Neural-network predictions for known or invented materials

ML-DFT (r2SCAN) run on amorphous magnesium silicon oxynitride (Mg0.81Si0.19O0.807N0.255) (remark: a learned potential made the glass) finished: form. energy = -2.34 eV atom⁻¹
ML-r²SCANh run on orthorhombic Cs2V2O6·H2O (Pbcm) finished: formation energy = -2.18 eV atom⁻¹
ML-DFT (r2SCAN) run on rhombohedral PdO (R3m), (02-21) surface finished: specific surface energy = 1.29 J m⁻²
ML-DFT (r2SCAN) run on orthorhombic La3Ni2Al3 (Cmcm), (130) surface finished: specific surface energy = 0.97 J m⁻²
ML-r²SCAN+rVV10 run on amorphous germanium-carbon-nitrogen-hydrogen (6 at.% Ge, 45 at.% C, 14 at.% N and 35 at.% H, ρ = 2.795 g/cm³) (remark: a learned potential made the glass) finished: energy of formation from the elements = 0.12 eV atom⁻¹
ML-r²SCAN+rVV10 with HSE06 band edges run on germanium selenide (001) (Pnma)/aluminum phosphide (110) (F-43m) heterointerface finished: band offset VBM(GeSe) − VBM(AlP) = 0.85 eV
ML-r²SCAN+rVV10 with HSE06 band edges run on P-3m1 ZrS2(0001) on P4/nmm BiOCl(001) finished: band offset VBM(ZrS2) − VBM(BiOCl) = 1.43 eV
ML-DFT (r2SCAN) run on rhombohedral NaFeO3 (R-3), (11-20) surface finished: ionization potential (IP) = 5.94 eV
ML-hybrid DFT (HSE06) run on triclinic ordered Hf0.875Zr0.125O2 (P-1), Al at the Hf position (Al_Hf) (remark: further charges may be stable) finished: (−/0) acceptor level above the valence band = 0.83 eV
ML-hybrid DFT (HSE06) run on orthorhombic Ti9Ga27Ge4 (F222) finished: estimated Eg = 0.00 eV
ML-r²SCANh run on orthorhombic MgSeO4 (Cmce) finished: low-frequency dielectric constant = 6.49
ML-r²SCAN+U run on BiZnO(PO4) (P21/c) finished: estimated Eg = 4.20 eV
ML-hybrid DFT (HSE06) run on MgZn8In7Au14F2 (Pm-3m) finished: estimated Eg = 0.00 eV
ML-r²SCAN+rVV10 run on triclinic C14Cl16F8O4Pt (P-1) finished: bulk modulus B0 = 11.0 GPa
ML-DFT (r2SCAN) run on Ca3NbO5 (P21/c) finished: bulk modulus B0 = 126 GPa
ML-DFT (r2SCAN) run on hexagonal ScInS2 (P6_3/mmc) finished: low-frequency dielectric constant = 61.1
ML-r²SCAN with HSE06 band edges run on monoclinic Ba7Ca12Ta2O24 (P2_1), Hf at the Ca position (Hf_Ca), growth conditions most conducive to defect formation (remark: further charges may be stable) finished: formation energy (EF = Eg/2) = -2.15 eV
ML-r²SCAN+rVV10 run on triclinic C9H13CuIN9S3 (P-1) finished: bulk modulus B0 = 14.2 GPa
ML-r²SCAN+rVV10 run on orthorhombic Ag2Sc2US6 (Pmma) finished: effective mass of holes = 5.7 m0
ML-DFT (r2SCAN) run on orthorhombic Sc3PS2 (Immm), (011) surface finished: WF = 2.85 eV
ML-r²SCAN+rVV10 run on thallium(0001) bonded to ditungsten carbide (101) (remark: this method failed a lab check) finished: interface separation energy = 1.88 J m⁻²
ML-HSE06 on a learned potential's paths run on Ba2Ag2Pr2O (I4/mmm), Ba migration by the interstitial mechanism, charge: 2, path: the easiest finished: migration barrier Em = 0.34 eV
ML-r²SCAN+rVV10 run on bilayer Sr2CoO2Cl2 (remark: this method failed a lab check) finished: separation energy per unit area = 0.367 J m⁻²
ML-DFT (r2SCAN) run on a-SiO2/(Pr,V)Ox/a-HfO2 (Pr:V = 75:25 in the interlayer) (remark: a learned potential made the glass; this method failed a lab check; the HfO2 is largely crystalline) finished: Vth change = -0.464 V